crystal & space group & method & result \\
\hline
SnTe2 & Ibam & ML-r²SCAN & optical dielectric constant calculated with r2SCAN 9.2 \\
CuAlCr4Se8 & F-43m & ML-HSE06 & high-frequency dielectric constant ε∞ 9.3 \\
AgZn2AlS4 & I-42m & ML-r²SCAN & high-frequency dielectric constant ε∞ 5.42 \\
BaSrYTaO6 & I-4 & ML-r²SCAN & high-frequency dielectric constant ε∞ 4.17 \\
Na4CaO3 & R-3m & ML-r²SCAN & optical dielectric constant calculated with r2SCAN 2.94 \\
SrCaMnGaO5 & C2 & ML-r2SCAN+U and HSE06 & high-frequency dielectric constant ε∞ 3.90 \\
CaTeO4 & I41/amd & ML-HSE06 & high-frequency dielectric constant ε∞ 2.91 \\
SrFe(O2)2 & Fmm2 & ML-r²SCAN & high-frequency dielectric constant ε∞ 4.11 \\
Hf15OsO32 & P1 & ML-HSE06 & high-frequency dielectric constant ε∞ 4.42 \\
NiMn(SeO4)2 & P-3m1 & ML-r2SCAN+U and HSE06 & high-frequency dielectric constant ε∞ 3.11 \\
Cs2AuSb2 & Cmcm & ML-r2SCAN and r2SCAN+rVV10 & high-frequency dielectric constant ε∞ 7.76 \\
Ta2Mo2O11 & Imm2 & ML-r²SCAN & optical dielectric constant calculated with r2SCAN 4.67 \\